Machine-learning estimates, not calculations

SiC (P63mc), As migration by the vacancy mechanism, 4H, on Si's site, paired with a vacancy of Si, charge +2
functional: estimated DFT (r2SCAN)
migration barrier: 6.09 eV

zinc monoxide (ZnO), interstitial B (Bᵢ) diffusion, singly positive
functional: surrogate hybrid DFT (HSE06)
migration barrier: 1.16 eV